# Predictions of a model fitted to DFT for real and hypothetical materials (not calculations)

Crystal; Symmetry; Theory; Ionisation energy [eV]
(0001) Ga3InSe4 surface; #194; ML-r2SCAN+rVV10; 5.74